ML-r2SCAN+rVV10 gives Cd2 Cs2 F7 Tl1 in I4/mmm a m_h* (ab plane) of 1.29 m_0.
ML-r2SCAN meta-GGA gives Ge1 Mg7 O12 Zn4 in P3m1 a m_h* (ab plane) of 1.49 m_0.
ML-r2SCAN+rVV10 gives Ag2 Cs3 H6 K1 in P-3m1 a m_h* (ab plane) of 1.38 m_0.
ML-r2SCAN+rVV10 gives As2 In1 Y1 in R-3 a m_h* (ab plane) of 0.51 m_0.
ML-r2SCAN meta-GGA predicts that Ag3 Lu1 P2 in P-3m1 has a m_h* (ab plane) of 0.296 m_0.
ML-r2SCAN+rVV10 gives Rb5Mg2CdPdCl15 in P-3m1 a m_h* (ab plane) of 2.87 m_0.
ML-r2SCAN meta-GGA predicts that H4 S1 Sm2 in P4/nmm has a m_h* (ab plane) of 0.245 m_0.
ML-r2SCAN meta-GGA gives F1 O3 Sc1 Sr2 in P4/nmm a m_h* (ab plane) of 1.20 m_0.
ML-r2SCAN+rVV10 predicts that As2 K2 Th1 in P-3m1 has a m_h* (ab plane) of 1.51 m_0.
ML-r2SCAN+U gives Be1 Co3 Mg2 O9 in P6_3/mmc a m_h* (ab plane) of 5.1 m_0.
ML-r2SCAN meta-GGA predicts that Nb1 O9 Rb3 Zn5 in P-31m has a m_h* (ab plane) of 1.75 m_0.
ML-r2SCAN+rVV10 gives rubidium calcium tribromide (RbCaBr3) in I4/mcm a m_h* (ab plane) of 3.3 m_0.
ML-r2SCAN meta-GGA predicts that Au1 F1 Se2 Sr1 in P4/nmm has a m_h* (ab plane) of 0.35 m_0.
ML-r2SCAN meta-GGA predicts that Cl1 La3 N2 O7 in P4_2/mnm has a m_h* (ab plane) of 2.69 m_0.
ML-r2SCAN+rVV10 predicts that Ge1 Mg4 S5 in I4 has a m_h* (ab plane) of 1.23 m_0.
ML-r2SCAN+rVV10 predicts that B1 Br4 Cs1 in P-42c has a m_h* (ab plane) of 4.3 m_0.
ML-r2SCAN+rVV10 gives Bi6 Mn1 S10 in R-3m a m_h* (ab plane) of 1.00 m_0.
ML-r2SCAN meta-GGA gives BaFeIO6 in P312 a m_h* (ab plane) of 12.1 m_0.
ML-r2SCAN meta-GGA predicts that Ag4 S4 Ti1 in I-42m has a m_h* (ab plane) of 1.13 m_0.
ML-r2SCAN+rVV10 gives Li2CaBr4 in I4/mmm a m_h* (ab plane) of 2.13 m_0.
ML-r2SCAN+U predicts that Cd1 Cr2 La2 O8 Zn1 in I4mm has a m_h* (ab plane) of 2.45 m_0.
ML-r2SCAN+rVV10 predicts that CrInCl3 in R3 has a m_h* (ab plane) of 6.6 m_0.
ML-r2SCAN+rVV10 gives Cs2TaSBr5 in I4mm a m_h* (ab plane) of 2.16 m_0.
ML-r2SCAN+rVV10 gives Al2 Hg1 Sb4 Si1 in I-4 a m_h* (ab plane) of 0.32 m_0.
ML-r2SCAN meta-GGA predicts that F5 Hf1 K1 O1 Rb2 in I4mm has a m_h* (ab plane) of 6.1 m_0.
ML-r2SCAN+rVV10 predicts that TlNdS2 in R-3m has a m_h* (ab plane) of 0.57 m_0.
ML-r2SCAN meta-GGA predicts that Li6 Mo1 N4 in P4_2/nmc has a m_h* (ab plane) of 1.04 m_0.
ML-r2SCAN meta-GGA gives Na2 O7 Pb1 V2 in I4/mmm a m_h* (ab plane) of 1.34 m_0.
ML-r2SCAN+rVV10 gives Cd1 S4 Sn1 Tl2 in I-42m a m_h* (ab plane) of 0.45 m_0.
ML-r2SCAN meta-GGA predicts that CsCoSeS in R3m has a m_h* (ab plane) of 1.83 m_0.
ML-r2SCAN+U gives Mn2 O12 Si4 Zr1 in P4/nbm a m_h* (ab plane) of 11.5 m_0.
ML-r2SCAN meta-GGA predicts that MgAu2F8 in I-4 has a m_h* (ab plane) of 10.0 m_0.